# Estimates from a network trained on simulations for materials that may not exist

With ML-r²SCAN+rVV10, we obtain for AgCuZnTaTe₄ [I4̄, no. 82] (at 300 K) a phonon thermal conductivity of the isotopically pure crystal of 1.56 W/(m K). Calculations on Li₂PS₂Br [Cmc2₁, no. 36] (at 300 K) with ML-DFT (r2SCAN) yield a phonon thermal conductivity of the isotopically pure crystal of 1.87 W/(m K). With ML-r²SCAN+U, we obtain for LiMnAuF6 [C2] (at 300 K) a phonon thermal conductivity of the isotopically pure crystal of 1.85 W/(m K). With ML-r²SCAN+rVV10, we obtain for KZnSe₄ [P2₁2₁2₁, no. 19] (temperature: 300) an average LTC at room temperature excluding isotope scattering, from r2SCAN Boltzmann transport calculations of 0.60 W/(m K). Calculations on SnRuSbO₆ [P4₂nm, no. 102] (at 300 K) with ML-DFT (r2SCAN) yield a phonon thermal conductivity of the isotopically pure crystal of 33 W/(m K). Calculations on Sr₅Al₂BSbO₉ [I222, no. 23] (at 300 K) with ML-DFT (r2SCAN) yield a phonon thermal conductivity of the isotopically pure crystal of 1.70 W/(m K). Calculations on Li₃Ca₂C₆O₆N₆F [P6₃/m, no. 176] (at 300 K) with ML-DFT (r2SCAN) yield a phonon thermal conductivity of the isotopically pure crystal of 1.96 W/(m K). Calculations on LaB3S6 [C2/c] (temperature: 300) with ML-DFT (r2SCAN) yield an average LTC at room temperature excluding isotope scattering, from r2SCAN Boltzmann transport calculations of 3.5 W/(m K). Calculations on K₂FeF₅ [C2/c, no. 15] (at 300 K) with ML-r²SCAN+U yield a phonon thermal conductivity of the isotopically pure crystal of 0.98 W/(m K). With ML-DFT (r2SCAN), we obtain for Ba2GaN2F [Pnma] (at 300 K) a phonon thermal conductivity of the isotopically pure crystal of 2.00 W/(m K). With ML-DFT (r2SCAN), we obtain for ordered GaTe₀.₃₇₅S₀.₆₂₅ [P2₁2₁2₁, no. 19] (at 300 K) a phonon thermal conductivity of the isotopically pure crystal of 3.5 W/(m K). Calculations on BaBiO₃ [R3, no. 146] with ML-DFT (r2SCAN) yield an average LTC at room temperature excluding isotope scattering, from r2SCAN Boltzmann transport calculations of 1.40 W/(m K). Calculations on Ca₄Sn₂HgGeSe₁₁ [Cmmm, no. 65] with ML-r²SCAN+rVV10 yield an average LTC at room temperature excluding isotope scattering, from r2SCAN Boltzmann transport calculations of 0.77 W/(m K). Calculations on Zn₂Ga₂O₅ [Imm2, no. 44] (temperature: 300) with ML-DFT (r2SCAN) yield an average LTC at room temperature excluding isotope scattering, from r2SCAN Boltzmann transport calculations of 17.6 W/(m K). Calculations on Sr₂MgTeO₆ [P2₁/c, no. 14] (at 300 K) with ML-DFT (r2SCAN) yield a phonon thermal conductivity of the isotopically pure crystal of 3.05 W/(m K). With ML-DFT (r2SCAN), we obtain for Zn₂AsN₃ [Imm2, no. 44] (temperature: 300) an average LTC at room temperature excluding isotope scattering, from r2SCAN Boltzmann transport calculations of 49 W/(m K). Calculations on Sr(BrO₃)₂ [Cc, no. 9] (temperature: 300) with ML-DFT (r2SCAN) yield an average LTC at room temperature excluding isotope scattering, from r2SCAN Boltzmann transport calculations of 0.92 W/(m K). With ML-r²SCAN+rVV10, we obtain for Fe₂HfSe₄ [P4₁22, no. 91] an average LTC at room temperature excluding isotope scattering, from r2SCAN Boltzmann transport calculations of 2.11 W/(m K). With ML-DFT (r2SCAN), we obtain for MnS [P6₃mc, no. 186] (at 300 K) a phonon thermal conductivity of the isotopically pure crystal of 16.4 W/(m K). Calculations on V₂ZnNi₂N₄O₁₈ [P3̄, no. 147] (at 300 K) with ML-DFT (r2SCAN) yield a phonon thermal conductivity of the isotopically pure crystal of 1.91 W/(m K). With ML-r²SCAN+U, we obtain for ZnFeSiO₄ [Cmcm, no. 63] (at 300 K) a phonon thermal conductivity of the isotopically pure crystal of 7.6 W/(m K). With ML-DFT (r2SCAN), we obtain for calcite-type BaCO₃ (at 300 K) a phonon thermal conductivity of the isotopically pure crystal of 1.51 W/(m K). With ML-DFT (r2SCAN), we obtain for Sr₂ThSi₄O₁₂ [P4/nbm, no. 125] (at 300 K) a phonon thermal conductivity of the isotopically pure crystal of 3.02 W/(m K). Calculations on Cu3TaTe3Se [R3m] (at 300 K) with ML-r²SCAN+rVV10 yield a phonon thermal conductivity of the isotopically pure crystal of 5.1 W/(m K). Calculations on Sr₂In₂SnS₇ [P2₁/m, no. 11] with ML-r²SCAN+rVV10 yield an average LTC at room temperature excluding isotope scattering, from r2SCAN Boltzmann transport calculations of 1.78 W/(m K). With ML-r²SCAN+rVV10, we obtain for CoAl₂Se₄ [P4̄2₁m, no. 113] (at 300 K) a phonon thermal conductivity of the isotopically pure crystal of 10.8 W/(m K). Calculations on ordered Ba₀.₈Sr₀.₂HfO₃ [R3̄m, no. 166] (temperature: 300) with ML-DFT (r2SCAN) yield an average LTC at room temperature excluding isotope scattering, from r2SCAN Boltzmann transport calculations of 3.9 W/(m K). With ML-DFT (r2SCAN), we obtain for Zn2Sc4Si5O18 [Cccm] an average LTC at room temperature excluding isotope scattering, from r2SCAN Boltzmann transport calculations of 4.4 W/(m K). With ML-DFT (r2SCAN), we obtain for ZnSiAs₂ [P4̄m2, no. 115] (at 300 K) a phonon thermal conductivity of the isotopically pure crystal of 32.2 W/(m K). With ML-DFT (r2SCAN), we obtain for Sm₃BO₄Br₄ [Pmm2, no. 25] an average LTC at room temperature excluding isotope scattering, from r2SCAN Boltzmann transport calculations of 1.85 W/(m K). Calculations on NiSiS [Pca21] (at 300 K) with ML-DFT (r2SCAN) yield a phonon thermal conductivity of the isotopically pure crystal of 24.9 W/(m K). With ML-DFT (r2SCAN), we obtain for AgHo3Ge2O8F2 [P21/c] (at 300 K) a phonon thermal conductivity of the isotopically pure crystal of 1.85 W/(m K).